| compound | functional | remark | electron barrier from the first layer into the second [eV] |
|---|---|---|---|
| β-Al0.75In0.25GaO3/β-AlGaO3 on β-In0.25Ga1.75O3(001) | an ML model of a dielectric-dependent hybrid + spin-orbit coupling | this method failed a lab check | 0.39 |
| AgTaO3/BaTi0.25Ge0.75O3 on BaSnO3(001) | an ML model of a dielectric-dependent hybrid + spin-orbit coupling | this method failed a lab check | -0.76 |
| PbZr0.75Sn0.25O3/PbTiO3 on SrHfO3(001) | an ML model of a dielectric-dependent hybrid + spin-orbit coupling | this method failed a lab check | -0.80 |
| SrSnO3/K0.5Ag0.5Ta0.5Nb0.5O3 on SrTiO3(001) | an ML model of a dielectric-dependent hybrid + spin-orbit coupling | this method failed a lab check | -0.75 |
| BaHf0.75Ti0.25O3/KNbO3 on SrTiO3(001) | an ML model of a dielectric-dependent hybrid + spin-orbit coupling | this method failed a lab check | -1.46 |
| interface of KTa₀.₅Sb₀.₅O₃ with Sr₀.₅Pb₀.₅TiO₃ on SrTiO₃(001) | an ML model of a dielectric-dependent hybrid + spin-orbit coupling | this method failed a lab check | -1.24 |
| SrSnO3/K0.5Na0.5TaO3 on AgNbO3(001) | an ML model of a dielectric-dependent hybrid + spin-orbit coupling | this method failed a lab check | -0.27 |
| interface of β-AlGaO₃ with β-Al₀.₇₅In₀.₂₅GaO₃ on β-Ga₂O₃(010) | an ML model of a dielectric-dependent hybrid + spin-orbit coupling | this method failed a lab check | -0.57 |
| LaGa0.75Sc0.25O3/La0.5Bi0.5In0.5Lu0.5O3 on CaHf0.75Ti0.25O3(001) | an ML model of a dielectric-dependent hybrid + spin-orbit coupling | this method failed a lab check | -1.43 |
| interface of β-Al₀.₅In₀.₂₅Ga₁.₂₅O₃ with β-Al₀.₇₅In₀.₂₅GaO₃ on β-Al₁.₅In₀.₅O₃(001) | an ML model of a dielectric-dependent hybrid + spin-orbit coupling | this method failed a lab check | 0.24 |
| interface of PbTi₀.₂₅Ge₀.₇₅O₃ with CaSn₀.₅Ge₀.₅O₃ on K₀.₅Ag₀.₅Ta₀.₇₅Sb₀.₂₅O₃(001) | an ML model of a dielectric-dependent hybrid + spin-orbit coupling | this method failed a lab check | 0.30 |
| interface of La₀.₅Bi₀.₅AlO₃ with SrGeO₃ on Na₀.₅Ag₀.₅SbO₃(001) | an ML model of a dielectric-dependent hybrid + spin-orbit coupling | this method failed a lab check | -2.15 |
| interface of Y₀.₅Bi₀.₅ScO₃ with Ba₀.₅Sr₀.₅ZrO₃ on LSAT(001) | an ML model of a dielectric-dependent hybrid + spin-orbit coupling | this method failed a lab check | -0.13 |
| interface of CaTiO₃ with NaSbO₃ on SrTiO₃(001) | an ML model of a dielectric-dependent hybrid + spin-orbit coupling | this method failed a lab check | -1.43 |
| interface of β-Al₀.₇₅In₀.₅Ga₀.₇₅O₃ with β-Al₁.₂₅In₀.₂₅Ga₀.₅O₃ on β-In₀.₂₅Ga₁.₇₅O₃(010) | an ML model of a dielectric-dependent hybrid + spin-orbit coupling | this method failed a lab check | 0.71 |
| interface of β-Al₁.₂₅Ga₀.₇₅O₃ with β-Ga₂O₃ on β-Al₀.₇₅Ga₁.₂₅O₃(2̄01) | an ML model of a dielectric-dependent hybrid + spin-orbit coupling | this method failed a lab check | -1.08 |
| Ba0.5Pb0.5HfO3/NaNb0.75Sb0.25O3 on SrSnO3(001) | an ML model of a dielectric-dependent hybrid + spin-orbit coupling | this method failed a lab check | -1.33 |
| interface of Ca₀.₅Pb₀.₅ZrO₃ with LaYO₃ on Ba₀.₅Sr₀.₅Zr₀.₅Ti₀.₅O₃(001) | an ML model of a dielectric-dependent hybrid + spin-orbit coupling | this method failed a lab check | 1.60 |
| interface of PbHfO₃ with SrZrO₃ on PbZrO₃(001) | an ML model of a dielectric-dependent hybrid + spin-orbit coupling | this method failed a lab check | 1.27 |
| interface of Na₀.₅Ag₀.₅TaO₃ with KTaO₃ on SrTiO₃(001) | an ML model of a dielectric-dependent hybrid + spin-orbit coupling | this method failed a lab check | -0.34 |
| Ba0.5Pb0.5Hf0.25Sn0.75O3/LaScO3 on Sr0.5Pb0.5Ge0.75Ti0.25O3(001) | an ML model of a dielectric-dependent hybrid + spin-orbit coupling | this method failed a lab check | 1.95 |
| interface of LaScO₃ with KTaO₃ on KSbO₃(001) | an ML model of a dielectric-dependent hybrid + spin-orbit coupling | this method failed a lab check | -2.52 |
| interface of BaSnO₃ with LaIn₀.₂₅Lu₀.₇₅O₃ on LaScO₃(001) | an ML model of a dielectric-dependent hybrid + spin-orbit coupling | this method failed a lab check | 3.71 |
| interface of β-In₀.₅Ga₁.₅O₃ with β-Al₁.₅In₀.₂₅Ga₀.₂₅O₃ on β-Al₁.₅In₀.₂₅Ga₀.₂₅O₃(010) | an ML model of a dielectric-dependent hybrid + spin-orbit coupling | this method failed a lab check | 1.55 |
| interface of CaHfO₃ with KTa₀.₅Nb₀.₅O₃ on La₀.₅Bi₀.₅ScO₃(001) | an ML model of a dielectric-dependent hybrid + spin-orbit coupling | this method failed a lab check | -3.03 |
| interface of La₀.₅Bi₀.₅ScO₃ with CaSnO₃ on LaAl₀.₅Sc₀.₅O₃(001) | an ML model of a dielectric-dependent hybrid + spin-orbit coupling | this method failed a lab check | -0.38 |
| SrHfO3/SrSnO3 on SrTiO3(001) | an ML model of a dielectric-dependent hybrid + spin-orbit coupling | this method failed a lab check | -2.03 |
| interface of PbSn₀.₅Ti₀.₅O₃ with NaNbO₃ on KTa₀.₅Sb₀.₅O₃(001) | an ML model of a dielectric-dependent hybrid + spin-orbit coupling | this method failed a lab check | -0.70 |
| SrTiO3/Ba0.5Sr0.5ZrO3 on LaGa0.25Sc0.75O3(001) | an ML model of a dielectric-dependent hybrid + spin-orbit coupling | this method failed a lab check | 1.42 |
| interface of β-In₀.₅Ga₁.₅O₃ with β-Al₁.₂₅In₀.₅Ga₀.₂₅O₃ on β-Al₀.₂₅Ga₁.₇₅O₃(2̄01) | an ML model of a dielectric-dependent hybrid + spin-orbit coupling | this method failed a lab check | 0.79 |
| interface of Sr₀.₅Pb₀.₅HfO₃ with LaScO₃ on BaSnO₃(001) | an ML model of a dielectric-dependent hybrid + spin-orbit coupling | this method failed a lab check | 0.99 |
| interface of PbHfO₃ with PbZr₀.₅Hf₀.₅O₃ on LaInO₃(001) | an ML model of a dielectric-dependent hybrid + spin-orbit coupling | this method failed a lab check | -0.01 |